Rough figures, taken from calculations and perturbed at random.

Approximate DFT-r2SCAN puts the partition energy ΔE_part (in Ge relative to in Si) for B in place of Ge or Si at the interface of Ge on Si(001) (1.69×10¹⁴ per cm²) at about -0.48 eV.
Here the complex binding energy for (Sb_{Sn}-H_{i})^2+ formed from Sb_{Sn}^+ + H_{i}^+ (energy cost of separating the pair) for a hydrogen interstitial defect next to an antimony-on-tin substitution in rutile SnO2 (P4_2/mnm, no. 136) is given by approximate DFT-r2SCAN as about -0.2 eV.
With approximate DFT-r2SCAN, the vacancy formation energy (Evf) for migration of the Mo_{Ni}–V_{Ni} pair in fcc Ni (Fm-3m, no. 225) is 1.46 eV.
For the p-type Schottky barrier of PrH2(110) (Fm-3m) on a RuAs2(010) (Pnnm) substrate (remark: this method failed a lab check: a barrier's change between two metals on one substrate; 4f levels left out), approximate r²SCAN+rVV10 with HSE06 band edges yields 0.94 eV.
If you need the hole barrier from the bottom layer into the top layer for a Mo0.25W0.75S2/MoSeS heterobilayer (remark: this method failed a lab check: barrier for holes), approximate r²SCAN+rVV10 with HSE06 band edges gives about -0.6 eV.
The approximate DFT-HSE06 data give the complex binding energy for neutral defects (energy cost of separating the pair) for an oxygen-site vacancy next to a scandium-on-cerium substitution in ceria (CeO2) (remark: a lower state of Sc_Ce–v_O(0) may be missing; a lower state of v_O(0) may be missing) as 2.9 eV.
The approximate DFT-r2SCAN number for the two-dimensional migration barrier ΔEm in the (0 0 1) plane (upper limit) of migration of the Sn_{Ga}–V_{Ga} pair in β-Ga2O3 (C2/m, no. 12, q=-2) (remark: r2SCAN's barrier changed by -0.33 eV from the smaller supercell to the larger, so it may not be converged in the cell's size) is about 4.20 eV.
Entry for a Σ7 (111) twist grain boundary in Cu with a vacancy at its most open site: approximate r²SCAN (Ansatz, relaxing) segregation energy per defect = about -0.47 eV.
Next is a Mo0.75W0.25S2/WSe2 heterobilayer, where approximate r²SCAN+rVV10 with HSE06 band edges puts the electron barrier from the bottom layer into the top layer at about -1.0 eV.
[approximate r²SCAN (Ansatz, on VASP's structure, k points: 4, spin orbit: False)] The energy change on segregation from the bulk for Sn for Si in plane 1 (site 1, with 1 Ti, 2 Ge and 2 Si as neighbours) at a contact of amorphous Ti0.50(Si,Ge)0.50 on Si0.5Ge0.5, sample 9 is 0.0 eV.
The approximate DFT-r2SCAN dopant energy at the interface relative to that in bulk Si0.5Ge0.5 for C substituting for Ge or Si at the Si0.5Ge0.5/Si(001) heterointerface (2D concentration of 1.69×10¹⁴ atoms per cm²) (remark: the alloy is an ordered stand-in) is about -0.26 eV.
The short answer is that the approximate r²SCAN+rVV10 with HSE06 band edges p-type Schottky barrier for La(0001) (P6_3/mmc) on a La4Ti3O12(0001) (R-3) substrate (remark: this method failed a lab check: a barrier's change between two metals on one substrate) is about 4.5 eV.
The approximate DFT-r2SCAN prediction for the E_rel (lowest found at r = 3.96 Å, q = +1, zero at the nearest pair) of Re on W's site next to a vacancy of S in 2H-WS2 (P63/mmc) is 0.15 eV.
